Surrogate-model predictions

1. hexagonal AuSn(0001) on monoclinic NbTe2(20-1): estimated r2SCAN+rVV10 interface separation energy 0.9 J m-2
2. hexagonal Cd(10-10) on trigonal CaCd2As2(0001): estimated r2SCAN+rVV10 (remark: this method failed a lab check: work of separation) interface separation energy 0.83 J m-2
3. orthorhombic PtGe(001) on tetragonal Ti2N(111): estimated r2SCAN+rVV10 interface separation energy 3.17 J m-2
4. hexagonal YB2(10-11) on orthorhombic Ti3B4(001): estimated r2SCAN+rVV10 interface separation energy 3.07 J m-2
5. cubic Ag(111) on cubic VTc(111): estimated r2SCAN+rVV10 interface separation energy 2.73 J m-2
6. cubic Cs2SnCl6(100) on cubic SrTe(100): estimated r2SCAN+rVV10 interface separation energy 0.19 J m-2
7. Pnma Ir3Si4(100) on Im-3m Fe(100): estimated r2SCAN+rVV10 interface separation energy 4.43 J m-2
8. cubic Pd3Sn(111) on tetragonal CuAl2(110): estimated r2SCAN+rVV10 interface separation energy 3.06 J m-2
9. cubic PmPo(100) on orthorhombic Mg2PN3(100): estimated r2SCAN+rVV10 (remark: this method failed a lab check: work of separation) interface separation energy 0.74 J m-2
10. I4/mmm HfH2(101) on Cmcm YGe3(021): estimated r2SCAN+rVV10 interface separation energy 1.81 J m-2
11. tetragonal MgF2(100) on orthorhombic Ba3P4(100): estimated r2SCAN+rVV10 interface separation energy 1.04 J m-2
12. tetragonal TaRu(111) on hexagonal NbN(10-10): estimated r2SCAN+rVV10 interface separation energy 3.85 J m-2
13. tetragonal TaP(101) on tetragonal HfH2(101): estimated r2SCAN+rVV10 interface separation energy 2.92 J m-2
14. orthorhombic NiB(111) on tetragonal SrAu2O4(100): estimated r2SCAN+rVV10 (remark: this method failed a lab check: work of separation) interface separation energy 3.15 J m-2
15. cubic MgAl2O4(100) on tetragonal LaOCl(001): estimated r2SCAN+rVV10 interface separation energy 1.34 J m-2
16. rhombohedral LaAlO3(11-20) on rhombohedral BiFeO3(11-20): estimated r2SCAN+rVV10 interface separation energy 3.7 J m-2
17. Pm-3m LaSn3(100) on Fd-3m NdPt2(111): estimated r2SCAN+rVV10 interface separation energy 2.56 J m-2
18. Fm-3m ZrB12(100) on R-3m Sb(0001): estimated r2SCAN+rVV10 interface separation energy 1.1 J m-2
19. hexagonal MoTe2(0001) on tetragonal Ba2SnO4(001): estimated r2SCAN+rVV10 interface separation energy 0.37 J m-2
20. hexagonal Ti2InN(0001) on hexagonal LiO(0001): estimated r2SCAN+rVV10 (remark: this method failed a lab check: work of separation) interface separation energy 11.14 J m-2
21. cubic NdPt2(110) on cubic Dy2O3(110): estimated r2SCAN+rVV10 (remark: this method failed a lab check: work of separation) interface separation energy 1.91 J m-2
22. cubic NdTe(100) on tetragonal Ta4N5(100): estimated r2SCAN+rVV10 interface separation energy 1.85 J m-2
23. hexagonal YB2(10-11) on orthorhombic TlF(100): estimated r2SCAN+rVV10 (remark: this method failed a lab check: work of separation) interface separation energy 0.85 J m-2
24. cubic La(110) on cubic YIr2(100): estimated r2SCAN+rVV10 interface separation energy 3.69 J m-2
25. cubic SrS(100) on orthorhombic BaZnOS(010): estimated r2SCAN+rVV10 interface separation energy 0.34 J m-2
26. rhombohedral PdCoO2(01-12) on hexagonal PtSb(10-10): estimated r2SCAN+rVV10 interface separation energy 1.07 J m-2
27. orthorhombic BiInO3(100) on cubic Si(100): estimated r2SCAN+rVV10 interface separation energy 1.73 J m-2
28. cubic ScRh3(111) on cubic Pt(111): estimated r2SCAN+rVV10 interface separation energy 4.88 J m-2
29. tetragonal Sn(101) on trigonal Ta2N(11-2-1): estimated r2SCAN+rVV10 interface separation energy 2.39 J m-2
30. tetragonal Ca4As2O(001) on cubic Hg3S2Cl2(100): estimated r2SCAN+rVV10 interface separation energy 1.36 J m-2
31. rhombohedral TlSbTe2(0001) on cubic CuI(111)B: estimated r2SCAN+rVV10 interface separation energy 0.25 J m-2
32. hexagonal Pt2Ge(10-10) on trigonal GeO2(10-11): estimated r2SCAN+rVV10 (remark: this method failed a lab check: work of separation) interface separation energy 1.6 J m-2